These calculated values have been blurred a little, so none is exact.

Note that the approximate r2SCAN+rVV10 with HSE06 band edges CBM of InSe relative to BiOBr for InSe on BiOBr is 0.53 eV.
If you need the CBM of phosphorene relative to PtSe2 for phosphorene/platinum diselenide bilayer, approximate r2SCAN+rVV10 with HSE06 band edges gives about 0.03 eV.
Turning to MoSe2 on HfNBr, the approximate r2SCAN+rVV10 with HSE06 band edges CBM of MoSe2 relative to HfNBr amounts to about 0.02 eV.
The approximate r2SCAN+rVV10 with HSE06 band edges functional places the CBM of MgI2 relative to PbI2 for MgI2 on PbI2 at 1.74 eV.
The approximate r2SCAN+rVV10 with HSE06 band edges CBM of PtTeS relative to CdPSe3 for PtTeS/CdPSe3 bilayer is -1.41 eV.
For the CBM of PtSeTe relative to Mo0.25W0.75Se2 of PtSeTe/W0.75Mo0.25Se2 bilayer, approximate r2SCAN+rVV10 with HSE06 band edges yields about -0.3 eV.
According to approximate r2SCAN+rVV10 with HSE06 band edges, the CBM of SnS relative to MoTeSe for tin monosulfide/MoTeSe bilayer equals 0.7 eV.
Going by approximate r2SCAN+rVV10 with HSE06 band edges, the CBM of TiNBr relative to arsenene for titanium nitride bromide/arsenene bilayer (remark: unreliable, as it has next to no gap) should be -1.4 eV.
Next is W0.75Mo0.25Te2/MoSTe bilayer, where approximate r2SCAN+rVV10 with HSE06 band edges puts the CBM of Mo0.25W0.75Te2 relative to MoSTe at -0.51 eV.
Approximate r2SCAN+rVV10 with HSE06 band edges puts the CBM of BiOCl relative to LaOBr for bismuth oxychloride/lanthanum oxybromide bilayer at about -2.0 eV.
If approximate r2SCAN+rVV10 with HSE06 band edges is used for yttrium oxybromide/molybdenum disulfide bilayer, the resulting CBM of YOBr relative to MoS2 is about 2.08 eV.
Approximate r2SCAN+rVV10 with HSE06 band edges | WSeTe/WTeS bilayer | CBM of WSeTe relative to WTeS | about 1.04 eV
Approximate r2SCAN+rVV10 with HSE06 band edges puts the CBM of SrFI relative to HfSe2 for SrFI on HfSe2 at about 3.3 eV.
For W0.75Mo0.25S2/MoSi2N4 bilayer, approximate r2SCAN+rVV10 with HSE06 band edges gives the CBM of Mo0.25W0.75S2 relative to MoSi2N4 as -0.5 eV.
Applied to indium oxybromide/magnesium chloride bilayer, approximate r2SCAN+rVV10 with HSE06 band edges gives the CBM of InOBr relative to MgCl2 as -2.49 eV.
